Estimates for ideal, clean interfaces

crystal & functional & remark & result \\
\hline
Sn2S3(101) (Pnma) on a CuInS2(110) (I-42d) substrate & surrogate r2SCAN+rVV10 & - & interface separation energy 0.39 J/m2 \\
MoS2(0001) (P6_3/mmc) on a Ca4Sb2O(001) (I4/mmm) substrate & surrogate r2SCAN+rVV10 & - & interface separation energy 0.43 J/m2 \\
BaCu2S2(001) (Pnma) on a BeO(10-10) (P6_3mc) substrate & surrogate r2SCAN+rVV10 & - & interface separation energy 0.88 J/m2 \\
NbN(100) (Fm-3m) on an In4Sn3O12(01-1) (P-1) substrate & surrogate r2SCAN+rVV10 & this method failed a lab check: work of separation & interface separation energy 2.28 J/m2 \\
Ca(110) (Fm-3m) on a CsCl(110) (Pm-3m) substrate & surrogate r2SCAN+rVV10 & this method failed a lab check: work of separation & interface separation energy 0.58 J/m2 \\
Fe3Al(110) (Fm-3m) on a HfTe2(0001) (P-3m1) substrate & surrogate r2SCAN+rVV10 & - & interface separation energy 0.85 J/m2 \\
CdTe(100) (F-43m) on an YPtSb(100) (F-43m) substrate & surrogate r2SCAN+rVV10 & - & interface separation energy 1.19 J/m2 \\
W2C(101) (Pbcn) on a NbB2(10-11) (P6/mmm) substrate & surrogate r2SCAN+rVV10 & - & interface separation energy 3.85 J/m2 \\
Cs2TeBr6(111) (Fm-3m) on a Sb2Te3(0001) (R-3m) substrate & surrogate r2SCAN+rVV10 & - & interface separation energy 0.23 J/m2 \\
BaZrO3(100) (Pm-3m) on a HgCdO2(100) (C2/m) substrate & surrogate r2SCAN+rVV10 & - & interface separation energy 0.93 J/m2 \\
LaPt2(111) (Fd-3m) on an Al4C3(0001) (R-3m) substrate & surrogate r2SCAN+rVV10 & this method failed a lab check: work of separation & interface separation energy 2.12 J/m2 \\
NbSe3(10-1) (P2_1/m) on a CdSe(11-20) (P6_3mc) substrate & surrogate r2SCAN+rVV10 & this method failed a lab check: work of separation & interface separation energy 0.27 J/m2 \\
I4mm BaSrTi2O6(110) [perovskite (100)] on I-4 Cu2ZnSnSe4(001) & surrogate r2SCAN+rVV10 & - & interface separation energy 1.12 J/m2 \\
Al3Sc(111) deposited on ruthenium diboride-type RuB2(210) & surrogate r2SCAN+rVV10 & this method has passed no lab check, and failed one on pairs that react & work of interfacial separation per unit area 3.07 J/m2 \\
Pm-3n Nb3Au(110) on Pm-3m Fe4N(100) & surrogate r2SCAN+rVV10 & - & interface separation energy 4.73 J/m2 \\
Nb3B2(111) (P4/mbm) on a BeO(10-10) (P6_3mc) substrate & surrogate r2SCAN+rVV10 & this method failed a lab check: work of separation & interface separation energy 2.16 J/m2 \\